ML-r2SCAN meta-GGA predicts that an IrRe gate on amorphous SiO2 (remark: a learned potential made the glass) has an unrelaxed W_ad of 0.83 J m⁻².
ML-r2SCAN meta-GGA predicts that a CoSr gate on amorphous ZrO2 (remark: a learned potential made the glass) has an unrelaxed W_ad of 2.62 J m⁻².
ML-r2SCAN meta-GGA predicts that Ta3Zr on amorphous ZrO2 (remark: a learned potential made the glass) has an unrelaxed W_ad of 3.82 J m⁻².
ML-r2SCAN meta-GGA predicts that a crystalline W3Al gate on amorphous Al2O3 (remark: a learned potential made the glass) has an unrelaxed W_ad of 2.42 J m⁻².
ML-r2SCAN meta-GGA predicts that a V3Pd gate on amorphous SiO2 (remark: a learned potential made the glass) has an unrelaxed W_ad of 1.28 J m⁻².
ML-r2SCAN meta-GGA predicts that a Ti3Mg gate on amorphous Al2O3 (remark: a learned potential made the glass) has an unrelaxed W_ad of 2.61 J m⁻².
ML-r2SCAN meta-GGA gives a Zr3Ru gate on amorphous SiO2 (remark: a learned potential made the glass) an unrelaxed W_ad of 2.78 J m⁻².
ML-r2SCAN meta-GGA predicts that a Ca3Nb gate on amorphous Al2O3, with 4.5 interfacial O atoms per nm² (remark: a learned potential made the glass) has an unrelaxed W_ad of 2.64 J m⁻².
ML-r2SCAN meta-GGA predicts that a Ba3Zn gate on amorphous Al2O3 (remark: a learned potential made the glass) has an unrelaxed W_ad of 2.41 J m⁻².
ML-r2SCAN meta-GGA gives crystalline IrZrC2 on amorphous Al2O3 (remark: a learned potential made the glass) an unrelaxed W_ad of 1.73 J m⁻².
ML-r2SCAN meta-GGA predicts that an Y3Sb gate on amorphous ZrO2 (remark: a learned potential made the glass) has an unrelaxed W_ad of 3.93 J m⁻².
ML-r2SCAN meta-GGA predicts that a crystalline ZrRu gate on amorphous Al2O3 (remark: a learned potential made the glass) has an unrelaxed W_ad of 3.44 J m⁻².
ML-r2SCAN meta-GGA gives a Pt3Mo gate on amorphous HfO2, with 7 interfacial O atoms per nm² (remark: a learned potential made the glass) an unrelaxed W_ad of 2.76 J m⁻².
ML-r2SCAN meta-GGA predicts that a largely disordered Al3Ir gate on amorphous HfO2 (remark: a learned potential made the glass) has an unrelaxed W_ad of 2.64 J m⁻².
ML-r2SCAN meta-GGA predicts that a crystalline Tc3Al gate on amorphous HfO2 (remark: a learned potential made the glass) has an unrelaxed W_ad of 2.01 J m⁻².
ML-r2SCAN meta-GGA predicts that a crystalline Mo3TiN4 gate on amorphous Al2O3 (remark: a learned potential made the glass) has an unrelaxed W_ad of 1.44 J m⁻².
ML-r2SCAN meta-GGA predicts that crystalline ReHf on amorphous Al2O3 with 7 O/nm² between them (remark: a learned potential made the glass) has an unrelaxed W_ad of 3.18 J m⁻².
ML-r2SCAN meta-GGA predicts that a Cr3Ti gate on amorphous Al2O3 (remark: a learned potential made the glass) has an unrelaxed W_ad of 3.02 J m⁻².
ML-r2SCAN meta-GGA predicts that Re3Zr on amorphous ZrO2 (remark: a learned potential made the glass) has an unrelaxed W_ad of 3.58 J m⁻².
ML-r2SCAN meta-GGA gives Ba3Au on amorphous HfO2 with 4.5 O/nm² between them (remark: a learned potential made the glass) an unrelaxed W_ad of 2.70 J m⁻².
ML-r2SCAN meta-GGA gives a CoTa gate on amorphous HfO2, with 2 interfacial O atoms per nm² (remark: a learned potential made the glass) an unrelaxed W_ad of 3.38 J m⁻².
ML-r2SCAN meta-GGA predicts that crystalline Ta3W on amorphous ZrO2 with 4.5 O/nm² between them (remark: a learned potential made the glass) has an unrelaxed W_ad of 3.57 J m⁻².
ML-r2SCAN meta-GGA predicts that a Ca3Ir gate on amorphous SiO2 (remark: a learned potential made the glass) has an unrelaxed W_ad of 2.44 J m⁻².
ML-r2SCAN meta-GGA predicts that crystalline Sn3Hf on amorphous Al2O3 (remark: a learned potential made the glass) has an unrelaxed W_ad of 0.94 J m⁻².
ML-r2SCAN meta-GGA predicts that a crystalline Zn3Pd gate on amorphous HfO2, with 4.5 interfacial O atoms per nm² (remark: a learned potential made the glass) has an unrelaxed W_ad of 3.14 J m⁻².
ML-r2SCAN meta-GGA predicts that a Sb3Pd gate on amorphous SiO2 (remark: a learned potential made the glass) has an unrelaxed W_ad of 0.04 J m⁻².
ML-r2SCAN meta-GGA predicts that TaN on amorphous SiO2 (remark: a learned potential made the glass) has an unrelaxed W_ad of 1.51 J m⁻².
ML-r2SCAN meta-GGA gives a crystalline ReTa gate on amorphous HfO2 (remark: a learned potential made the glass) an unrelaxed W_ad of 3.47 J m⁻².
ML-r2SCAN meta-GGA predicts that a crystalline CVN2 gate on amorphous HfO2 (remark: a learned potential made the glass) has an unrelaxed W_ad of 1.71 J m⁻².
ML-r2SCAN meta-GGA predicts that a largely disordered Bi3Cr gate on amorphous ZrO2 (remark: a learned potential made the glass) has an unrelaxed W_ad of 0.54 J m⁻².
ML-r2SCAN meta-GGA predicts that a largely disordered AlHf gate on amorphous HfO2, with 7 interfacial O atoms per nm² (remark: a learned potential made the glass) has an unrelaxed W_ad of 3.11 J m⁻².
ML-r2SCAN meta-GGA gives a crystalline TaAlN2 gate on amorphous HfSiO4, with 2 interfacial O atoms per nm² (remark: a learned potential made the glass) an unrelaxed W_ad of 2.17 J m⁻².